Surrogate-model predictions

compound; functional; remark; work of separation (WoS) [J/m²]
P213 CoSi(111)/4H SiC(0001)A junction; ML-estimated r2SCAN+rVV10; this method failed a lab check: work of separation; 5.15
Fm-3m Pd(111) on I4/mcm RbN3(100); ML-estimated r2SCAN+rVV10; this method failed a lab check: work of separation; 0.76
R-3m PdCoO2(01-12)/R-3m SrCN2(11-20) junction; ML-estimated r2SCAN+rVV10; this method failed a lab check: work of separation; 1.42
C2/m CoGe(110)/Pbam Ti9Se2(010) junction; ML-estimated r2SCAN+rVV10; -; 2.76
Pm-3m ZrRu(110)/Pnma PdGe(111) junction; ML-estimated r2SCAN+rVV10; -; 3.57
P4132 Ta3Al2C(110)/P21/m HfS3(001) junction; ML-estimated r2SCAN+rVV10; this method failed a lab check: work of separation; 2.22
I4/mmm Gd2BiO2(001)/Pm-3m YMg(111) junction; ML-estimated r2SCAN+rVV10; -; 2.68
Fd-3m HfW2(111)/I4/mmm Sr4As2O(101) junction; ML-estimated r2SCAN+rVV10; this method failed a lab check: work of separation; 2.01
P4/nmm PbClF(001)/Fm-3m LiI(100) junction; ML-estimated r2SCAN+rVV10; -; 0.6
Pm-3n Nb3Pt(110)/Fd-3m Bi2Ru2O7(110) junction; ML-estimated r2SCAN+rVV10; -; 4.98
P63/mmc VP(10-10)/Cmcm NiB(010) junction; ML-estimated r2SCAN+rVV10; -; 2.29
C2/m Ni3Sn4(20-1) on P-3m1 Pr2O2S(0001); ML-estimated r2SCAN+rVV10; this method failed a lab check: work of separation; 0.92
P63/mmc Sm(0001)/Im-3m Nb(111) junction; ML-estimated r2SCAN+rVV10; -; 3.04
P63/mmc Ti2GaN(0001)/P6/mmm YCu5(10-10) junction; ML-estimated r2SCAN+rVV10; -; 3.66
Cmce Ga(111)/Ama2 Sr2SnS4(100) junction; ML-estimated r2SCAN+rVV10; this method failed a lab check: work of separation; 0.76
Pnma FeB(110)/P-3m1 Nd2O2Se(0001) junction; ML-estimated r2SCAN+rVV10; this method failed a lab check: work of separation; 1.33
Fm-3m SrF2(111) on R-3c Cr2O3(0001); ML-estimated r2SCAN+rVV10; -; 0.91
Cmcm TiSi2(021)/Im-3m Nb(110) junction; ML-estimated r2SCAN+rVV10; -; 3.87
P-43m Cu3TaTe4(110)/Pm-3m RbGeI3(110) junction; ML-estimated r2SCAN+rVV10; -; 0.57
Fm-3m Rh(111)/Pnma Co2Si(001) junction; ML-estimated r2SCAN+rVV10; -; 4.75
P63/mmc Co(0001)/Im-3m K(111) junction; ML-estimated r2SCAN+rVV10; -; 1.2
P-6m2 WC(11-20)/Fm-3m BaTe(100) junction; ML-estimated r2SCAN+rVV10; this method failed a lab check: work of separation; 1.63
Fm-3m VH2(111)/Fd-3m YNi2(110) junction; ML-estimated r2SCAN+rVV10; -; 2.96
P-4m2 InGaSb2(100) [zincblende (110)]/P63/mmc AgCoO2(0001) junction; ML-estimated r2SCAN+rVV10; -; 1.56